Machine-learning estimates, not calculations

| Crystal | Symmetry | System | Theory | Result |
|---|---|---|---|---|
| InGaZnO4 | P2/m | Hf on Ga's site next to Se on O's site, an ordered alloy | ML-HSE06 hybrid DFT | binding energy (positive if they attract) (Hf_Ga(+1) + Se_O(+2) → Hf_Ga–Se_O(+3)) -0.65 eV |
| hafnon (HfSiO₄) | - | Sc_Hf–Hᵢ | ML-HSE06 hybrid DFT | binding energy (positive if they attract) (Sc_Hf(0) + H_i(+1) → Sc_Hf–H_i(+1)) 0.31 eV |
| GaN | - | Sc_Ga–Ti_Ga | ML-HSE06 hybrid DFT | binding energy (positive if they attract) (Sc_Ga(0) + Ti_Ga(+1) → Sc_Ga–Ti_Ga(+1)) 0.13 eV |
| 4H-SiC | - | F_Si–Ga_Si | ML-HSE06 hybrid DFT | binding energy (positive if they attract) (F_Si(+1) + Ga_Si(-1) → F_Si–Ga_Si(0)) 0.81 eV |
| sinoite (Si₂N₂O) | - | Fe_Si–Ti_Si | surrogate HSE06 hybrid DFT | binding energy (positive if they attract) (Fe_Si(-2) + Ti_Si(-1) → Fe_Si–Ti_Si(-3)) -1.06 eV |
| ZnO | - | Cu_Zn–Crᵢ | surrogate HSE06 hybrid DFT | binding energy (positive if they attract) (Fermi level at the valence band's top) 0.36 eV |
| rutile GeO₂ | - | In_Ge–Fᵢ | ML-HSE06 hybrid DFT | binding energy (positive if they attract) (In_Ge(-1) + F_i(0) → In_Ge–F_i(-1)) 0.36 eV |
| anatase TiO₂ | - | Hᵢ–Liᵢ | estimated HSE06 hybrid DFT | binding energy (positive if they attract) (H_i(+1) + Li_i(+1) → H_i–Li_i(+2)) -0.02 eV |
| ZrHfO₄ | Pc | La_Zr–Sc_Hf, compositionally ordered alloy | estimated HSE06 hybrid DFT | binding energy (positive if they attract) (Fermi level at the conduction band's bottom) -0.1 eV |
| rutile SnO₂ | P4₂/mnm | Be_Sn–K_Sn | ML-estimated HSE06 hybrid DFT | binding energy (positive if they attract) (Be_Sn(0) + K_Sn(-1) → Be_Sn–K_Sn(-1)) 2.49 eV |
| alpha-quartz SiO₂ | - | C_O–Lu_Si | ML-HSE06 hybrid DFT | binding energy (positive if they attract) (C_O(-2) + Lu_Si(-1) → C_O–Lu_Si(-3)) -1.19 eV |
| zinc-blende BN | - | Mg on B's site next to Zn on B's site | surrogate HSE06 hybrid DFT | binding energy (positive if they attract) (Mg_B(0) + Zn_B(+1) → Mg_B–Zn_B(+1)) 0.82 eV |
| Si | - | Al_Si–Mnᵢ | ML-HSE06 hybrid DFT | binding energy (positive if they attract) (Al_Si(-1) + Mn_i(+2) → Al_Si–Mn_i(+1)) 1.2 eV |
| theta-Al₂O₃ | C2/m | Be_Al–Si_Al | ML-predicted HSE06 hybrid DFT | binding energy (positive if they attract) (Be_Al(-1) + Si_Al(-1) → Be_Al–Si_Al(-2)) -0.14 eV |
| cubic Sc₂O₃ | - | N_O–W_Sc | ML-estimated HSE06 hybrid DFT | binding energy (positive if they attract) (between neutral defects) 3.53 eV |
| CaF2 | Fm-3m | La on Ca's site next to Nb on Ca's site | ML-estimated HSE06 hybrid DFT | binding energy (positive if they attract) (La_Ca(0) + Nb_Ca(-2) → La_Ca–Nb_Ca(-2)) 1.04 eV |
| tungstenite (WS₂) | P6₃/mmc | Cl_S–Coᵢ | ML-HSE06 hybrid DFT | binding energy (positive if they attract) (between neutral defects) 0.33 eV |
| baddeleyite (ZrO₂) | - | Na_Zr–Fᵢ | ML-HSE06 hybrid DFT | binding energy (positive if they attract) (Na_Zr(-1) + F_i(0) → Na_Zr–F_i(-1)) 1.48 eV |
| baddeleyite-type HfO₂ | - | Lu_Hf–Na_Hf | surrogate HSE06 hybrid DFT | binding energy (positive if they attract) (Lu_Hf(-1) + Na_Hf(0) → Lu_Hf–Na_Hf(-1)) 0.49 eV |
| bixbyite In₂O₃ | Ia-3 | Mo_In–Mo_In | ML-predicted HSE06 hybrid DFT | binding energy (positive if they attract) (Mo_In(+1) + Mo_In(+2) → Mo_In–Mo_In(+3)) -0.38 eV |
| molybdenite (MoS₂) | P6₃/mmc | Re_Mo–Re_Mo | ML-estimated HSE06 hybrid DFT | binding energy (positive if they attract) (between neutral defects) 0.26 eV |
| beta-Si₃N₄ | P6₃/m | B_Si–In_Si | estimated HSE06 hybrid DFT | binding energy (positive if they attract) (Fermi level at the valence band's top) 0.89 eV |
| AlN | - | Si_Al–Sn_Al | estimated HSE06 hybrid DFT | binding energy (positive if they attract) (Si_Al(+1) + Sn_Al(+1) → Si_Al–Sn_Al(+2)) -0.5 eV |
| beta-Ga2O3 | C2/m | S on O's site next to interstitial N | ML-HSE06 hybrid DFT | binding energy (positive if they attract) (S_O(0) + N_i(+1) → S_O–N_i(+1)) 0.23 eV |